At the ML model of a calculation of effective masses (r2SCAN on HSE06+D3's structure, without spin-orbit coupling) level, ZnMg<sub>2</sub>Te<sub>3</sub> (space group No. 36) shows a ⟨m<sub>h</sub>*⟩ of 0.9 mₑ.
At the ML-r2SCAN+rVV10 level, Ga<sub>2</sub>AgLiS<sub>4</sub> (space group No. 7) shows an effective mass of a hole (m*<sub>h</sub>) of 1.6 mₑ.
According to ML-r2SCAN, BiCo<sub>3</sub>P<sub>5</sub>SeO<sub>22</sub> (space group No. 13) has an effective mass of a hole (m*<sub>h</sub>) of 8 mₑ.
According to ML-r2SCAN+U, CuS<sub>4</sub>O<sub>10</sub> (space group No. 30) has an effective mass of a hole (m*<sub>h</sub>) of 8 mₑ.
According to ML-r2SCAN+rVV10, Au<sub>2</sub>AgRbS<sub>2</sub> (space group No. 12) has an effective mass of a hole (m*<sub>h</sub>) of 0.5 mₑ.
At the ML-r2SCAN+rVV10 level, C<sub>12</sub>H<sub>13</sub>AsF<sub>2</sub>O<sub>4</sub> (space group No. 2) shows an effective mass of a hole (m*<sub>h</sub>) of 10 mₑ.
At the ML-r2SCAN level, TiMnSe<sub>3</sub> (space group No. 12) shows an effective mass of a hole (m*<sub>h</sub>) of 0.7 mₑ.
At the ML-r2SCAN level, Hf3Au4Sb2As2 (space group I-42m) shows an effective mass of a hole (m*<sub>h</sub>) of 0.5 mₑ.